Calculated results with some random noise added

Hf0.5Zr0.5O2 in hafnia's polar orthorhombic form, with Hf and Zr in alternate (001) planes, complex of a vacant hafnium site and the oxygen vacancy / approximate HSE06 (remark: v_Hf can rearrange into a lower defect) / binding energy evaluated at mid-gap: 3.17 eV
diamond cubic Si (space group Fd-3m), substitutional Ge on the Si site paired with B substituting for Si at nearest-neighbour distance / approximate HSE06 / charge-neutral pair binding energy: 0.15 eV